Estimated by a model fitted to DFT

## crystalline InGaZnO4, with Ga and Zn ordered in rows, complex of F substituting for O and a Ti atom occupying a Ga site
ML-estimated HSE06 results
energy lowering upon pairing, F_O(+1) + Ti_Ga(+1) → F_O–Ti_Ga(+2): -0.38 eV

## SiC (P63mc), Sn hopping via vacancies, 4H, on C's site, paired with a vacancy of C, charge 0
estimated r2SCAN results
migration barrier: 4.77 eV

## α-Al2O3, interstitial Cu next to interstitial F
ML-HSE06 results
binding energy (positive if they attract) (Cu_i(+3) + F_i(0) → Cu_i–F_i(+3)): 0.31 eV

## diamond cubic Si (Fd-3m), Ag_Si-C_i complex
surrogate HSE06 results
remark: shallow levels aren't counted
transition level above valence band (-1/-2): 1.14 eV

## monoclinic HfO2 (P21/c), extra, interstitial Be atom beside a Ba atom occupying a Hf site
estimated HSE06 results
binding energy with pair and constituents neutral: 6.93 eV

## SiO2 (P3221), Te migration by the interstitial mechanism, α-quartz, charge -2
ML-r2SCAN results
long-range migration barrier: 0.64 eV

## InP (F-43m), K migration by the interstitial mechanism, zinc-blende, charge +1
ML-r2SCAN results
migration enthalpy: 1.21 eV

## zinc-blende GaAs (F-43m), Ta on Ga's site next to a vacancy of Ga
surrogate HSE06 results
remark: shallow levels aren't counted
E_C − ε(+1/0): 1.34 eV

## monoclinic ZrO2, Cd_Zr-Mo_Zr complex
surrogate HSE06 results
binding energy of the complex formed via Cd_Zr(-2) + Mo_Zr(-1) → Cd_Zr–Mo_Zr(-3): -0.22 eV

## 2H-WSe2 (P63/mmc), 1NN complex of Te occupying one Se site with Sn substituting for W
estimated HSE06 results
remark: shallow levels aren't counted
ε(0/-1) measured down from the conduction band edge: 1.13 eV

## wurtzite AlN (P63mc), complex of As occupying one N site and substitutional Zr on the Al site at nearest-neighbour separation
ML-HSE06 results
binding energy of the complex formed via As_N(+1) + Zr_Al(+1) → As_N–Zr_Al(+2): -0.38 eV

## wurtzite BeO, interstitial cobalt beside a V_Be vacancy
ML-predicted HSE06 results
remark: shallow levels aren't counted
(-1/-3) level measured from the valence band maximum: 8.98 eV

## alpha-quartz GeO2 (P3121), C occupying one O site immediately neighbouring the Mg-on-Ge substitution
ML-HSE06 results
energy released by the reaction C_O(+2) + Mg_Ge(0) → C_O–Mg_Ge(+2): 5.35 eV

## β-Ga2O3, iron on the gallium site next to a Nb_Ga substitution
ML-estimated HSE06 results
binding energy, neutral complex from neutral partners: 0.37 eV

## wurtzite GaN (P63mc), S-on-N substitution with interstitial Mn as its nearest neighbour
ML-estimated HSE06 results
binding energy in the neutral charge state: -0.11 eV

## Cu2O, +1 state of interstitially diffusing As, cuprite
ML-estimated r2SCAN results
energy barrier for diffusion (excluding formation): 0.57 eV

## hexagonal La2O3, Al_La-Ba_La complex
estimated HSE06 results
complex binding energy with E_F at the conduction band's bottom: -0.19 eV

## bixbyite In2O3 (Ia-3), S on O's site next to S on O's site
ML-estimated HSE06 results
binding energy of the complex formed via S_O(+2) + S_O(+2) → S_O–S_O(+4): -0.2 eV

## wurtzite ZnO, Cd substituting for Zn as a nearest neighbour of a vacancy on the Zn sublattice
ML-predicted HSE06 results
E_B (neutral): 0.45 eV

## SrTiO3 (I4/mcm), interstitial Ni, q = 0, tetragonal
ML-estimated HSE06 results
activation energy for migration: 1.2 eV

## diamond-cubic Ge (Fd-3m), first-neighbour pair formed by the Cr_i defect and substitutional B on the Ge site
ML-estimated HSE06 results
binding energy (positive if they attract) (between neutral defects): 1.15 eV

## SiGe, ordered as zinc blende (the real alloy is random), Au in place of one Si atom next to interstitial O
ML-predicted HSE06 results
neutral binding energy: 0.32 eV

## sphalerite (ZnS), nearest-neighbour configuration of the Na_Zn substitutional defect and substitutional Be on the Zn site
estimated HSE06 results
energy lowering upon pairing, Be_Zn(+1) + Na_Zn(-1) → Be_Zn–Na_Zn(0): 0.74 eV

## HfZrO4 (Pc), 1NN complex of the Ta_Zr substitutional defect with As occupying one Zr site, an ordered alloy
ML-predicted HSE06 results
neutral complex dissociation energy: 1.91 eV